Predictions of a model fitted to DFT for materials that may not exist (not simulated directly):

[ML-r²SCAN] Ca₂MgPt₇P₃ in I4̄m2, tetragonal: energy of formation = -1.0 eV/atom
[an ML model of a learned potential] glassy Si-Sr-La-O-N (cation ratio Si:Sr:La = 59:38:3, N/(N+O) = 0.17): density = 3.5 g/cm³
[ML-r²SCAN] melt-quenched amorphous Fe–Co–B (40 at.% Fe, 21 at.% Co and 39 at.% B) (remark: a learned potential made the glass): density = 7.2 g/cm³
[ML-r²SCAN] glassy SiGeOx (Si:Ge = 67:33) (remark: a learned potential made the glass): static dielectric constant = 4.3
[ML-r2SCAN+U+rVV10 and HSE06] HfTi3F16 in R-3c: electronic permittivity = 2.5
[ML-r²SCAN] PtAl9 in R-3m: bulk modulus = 107 GPa
[ML-r2SCAN+rVV10] glassy Ti₀.₅₆Pb₀.₄₄Ox (remark: a learned potential made the glass): Young's modulus = 58 GPa
[ML-r2SCAN with HSE06 band edges] Nb₂O₅ in C2/m, monoclinic, Ti on the Nb site (remark: further charges may be stable): transition level above valence band (0/-1) = 1.2 eV
[ML-r2SCAN+rVV10 with HSE06 band edges] tetragonal RbAlF₄(001) contacted by hexagonal Co(101̄1) (remark: this method failed a lab check): electron barrier = 5.6 eV
[ML-r²SCAN] KHfPa₂SbP₃ in R3̄m, rhombohedral: estimated band gap = 0.0 eV
[ML-r2SCAN with HSE06's shift] glassy Ge–Te–S (38 at.% Ge, 16 at.% Te and 46 at.% S) (remark: a learned potential made the glass; this method failed a lab check): estimated Tauc gap = 1.2 eV
[ML-r²SCAN] Zn2TcW2O8 in P-1: static permittivity = 19
[ML-r²SCAN] Y₆Sc₃Si₄Ni₉ in P6₃mc, hexagonal, (101̄0)-oriented surface: work function = 3.0 eV
[ML-r²SCAN] crystalline Zr₃TiN₄ in contact with ZrO₂ (remark: a learned potential made the glass; this method failed a lab check): effective work function = 3.5 eV
[ML-r2SCAN+rVV10 with HSE06 band edges] BaO-ended cubic perovskite-structured BaZrO₃(001)–W(110) interface: electron barrier = 0.9 eV
[ML-r2SCAN+rVV10] Sr₂YS₃ in C2/m, monoclinic: bulk modulus = 68 GPa
[ML-r2SCAN+rVV10] CrB-structured VB(111)–Fe(110) interface (remark: this method failed a lab check): work of separation = 5.0 J/m²
[ML-PBEsol] Ti₈IrSi₂ in C2/m, monoclinic, (010)-oriented surface: work function = 4.2 eV
[ML-r²SCAN] glassy titanium zirconium oxide (Zr/(Ti+Zr) = 0.24) (remark: a learned potential made the glass): static dielectric constant = 30
[ML-HSE06] Dy₁₂Ge₅S₂₈ in P1, triclinic (remark: 4f levels left out): estimated band gap = 2.4 eV
[ML-r2SCAN+rVV10 with HSE06 band edges] Pm-3m LuMg(110) on Fm-3m Cs2ZrCl6(111) (remark: this method failed a lab check): electron barrier = 0.4 eV
[ML-HSE06] NdBi₃S₆ in P2₁/m, monoclinic (remark: 4f levels left out): estimated band gap = 1.9 eV
[ML-r²SCAN] PdZn in contact with Al₂O₃ (remark: a learned potential made the glass): unrelaxed work of separation = 0.9 J/m²
[ML-r2SCAN+rVV10] Ba₄GaBi₄ in P4₂/nmc, tetragonal, (001)-oriented surface: work function = 3.2 eV
[ML-r2SCAN+U] ScSnMoO6 in P42nm: mean electron mass = 4 m_e
[ML-r²SCAN] melt-quenched amorphous Zr–Ti–Al–Si (46 at.% Zr, 13 at.% Ti, 11 at.% Al and 30 at.% Si) (remark: a learned potential made the glass): density = 5.3 g/cm³
[ML-HSE06 with spin–orbit coupling] MgS/In₀.₆₈₇₅Ga₀.₃₁₂₅As₀.₁₈₇₅P₀.₈₁₂₅ interface grown on CdTe(001) (remark: this method failed a lab check): hole barrier from the first layer into the second = -1.7 eV
[ML-r²SCAN] Sc₂Mn₄Ir₄Pd₂Pt in P4/mmm, tetragonal: energy of formation = -0.7 eV/atom
[ML-r2SCAN+D4] AgCd₂AlS₄ in Pmn2₁, orthorhombic: bulk modulus = 64 GPa
[ML-r²SCAN] Ru₂Si₃ in P2₁/c, monoclinic (remark: without LO-TO splitting): top optical phonon = 492 cm-1
[ML-r2SCAN+rVV10 with HSE06 band edges] cubic Ge(111) contacted by NaCl-type LaBi(100) (remark: this method failed a lab check): electron barrier = 0.5 eV
[ML-r2SCAN with hybrid band edges] Hf₀.₇B₀.₃O₁.₈₅/GaN insulator-semiconductor interface (remark: a learned potential made the glass; this method failed a lab check): electron barrier = 2.4 eV